Properties predicted by machine learning (not simulated directly)

When a (111)-oriented surface of cubic BFe<sub>6</sub>Si<sub>2</sub> (Fm-3m, no. 225) is calculated with ML-r²SCAN, the vacuum work function is 4.82 eV. When 2L-CrSe<sub>2</sub> is calculated with ML-r2SCAN+rVV10 (remark: this method failed a lab check), the W<sub>sep</sub> is 0.441 J/m². When the (100) surface of Ca4RhAg (P4/mmm) is calculated with ML-r²SCAN, the vacuum work function is 2.70 eV. We ran ML-r²SCAN on a (100)-oriented surface of monoclinic MgZrO<sub>3</sub> (magnesium zirconate) (P2<sub>1</sub>/c, no. 14) and found that its E<sub>vac</sub> − E<sub>VBM</sub> is 6.37 eV.